Note: every value here is a machine-learned estimate of the named method's result; none was calculated or measured. Some random noise has been added.

ML-estimated r2SCAN+rVV10 puts the relaxed work of separation (cost per unit area of detaching the film, with the impurity on the more favourable face) for ReB₂(112̄0) (rhenium diboride type) coated with Sn(100), with C at an areal density of 7.1 nm^-2 at the boundary (remark: this method has passed no lab check, and failed one on pairs that react) at 1.45 J m⁻².
When an overlayer of Au(001) on TaC(001) (rock salt type) with Cl impurities at 6.3e14 cm⁻² at the buried interface (remark: not checked against measurements) is treated with ML-estimated r2SCAN, the interfacial work of separation is 0.2 J m⁻².
For the Cu(111)/Nb₂C(011̄1) (anti-CdI2 type) boundary decorated with H at a dose of 1.1e15 cm^-2 (remark: this method has passed no lab check, and failed one on pairs that react), we find the ML-estimated r2SCAN+rVV10 relaxed work of separation (impurity left on the energetically preferred surface) to be 2.3 J m⁻².
Based on ML-estimated r2SCAN, the relaxed film-substrate work of separation for Ir(111) bonded to ZnTiO₃(0001) (ilmenite type) with 0.54 ML of Mn in between (remark: not checked against measurements) is estimated at 2.5 J m⁻².
Applied to an interface holding B at an areal density of 11.2 nm^-2 between Sn(100) and MoO₂(010) (tugarinovite type) (remark: this method has passed no lab check, and failed one on pairs that react), ML-estimated r2SCAN+rVV10 gives the relaxed separation energy per unit area as 0.5 J m⁻².
The ML-estimated r2SCAN+rVV10 functional places the relaxed work of separation (impurity left on the energetically preferred surface) for the interface between Cd(0001) and ZrC(001) (rock salt type) containing 0.93 ML of F (remark: this method has passed no lab check, and failed one on pairs that react) at 1.3 J m⁻².
The ML-estimated r2SCAN+rVV10 prediction for the relaxed separation energy per unit area of Ir(111) in contact with Nb₂O₅(110) (B-type pentoxide type) across an interface containing Cl at 9.5 atoms per nm² (remark: this method failed a lab check: a work of adhesion's change between two substrates) is 0.57 J m⁻².
The ML-estimated r2SCAN+rVV10 prediction for the relaxed work of separation (impurity left on the energetically preferred surface) of the interface between Mo(110) and ZrO₂(001) (tetragonal zirconia structure) containing 3/4 ML of O (remark: this method failed a lab check: a work of adhesion's change between two substrates) is 0.9 J m⁻².
Property: impurity-modified work of separation; system: the Al(001)/TaSi₂(112̄1) (C40 type) boundary decorated with B at a dose of 4.3e14 cm^-2 (remark: this method has passed no lab check, and failed one on pairs that react); ML-estimated r2SCAN+rVV10 value: about 2.30 J m⁻².
ML-estimated r2SCAN+rVV10 work of separation after relaxation for the CuZn(110)/Sr₂TiO₄(001) (K2NiF4 type) boundary decorated with F impurities at 1.1e15 cm⁻² (remark: this method failed a lab check: a work of adhesion's change between two substrates): about 1.5 J m⁻².
We report the ML-estimated r2SCAN separation energy per unit area (after relaxation, impurity kept on the side that minimizes the energy) for the Ag(001)/PdCoO₂(011̄2) (delafossite type) stack with F at 0.70 monolayer coverage between the layers (remark: not checked against measurements) as 1.03 J m⁻².
For a system consisting of the Ir(001)/Li₂SiO₃(100) (lithium metasilicate type) interface after the addition of N at an areal density of 11.4 nm^-2 (remark: this method failed a lab check: a work of adhesion's change between two substrates), the ML-estimated r2SCAN+rVV10 relaxed separation work (lower of the values for leaving the impurity on the film or on the substrate) is about 0.5 J m⁻².
With exchange and correlation described by ML-estimated r2SCAN, the work of separation (relaxed separated slabs minus the joined interface, per unit area, with the impurity on its preferred side) for the K(110)/Ta-terminated TaN(0001) (tungsten carbide structure) stack with 1 ML of Ti between the layers (remark: not checked against measurements) is 0.7 J m⁻².
